# Approximate values from a learned model for real and hypothetical materials (not calculations)

[ML-DFT (r2SCAN)] ScPdRuIn (space group P4mm, tetragonal): formation enthalpy = -0.7 eV/atom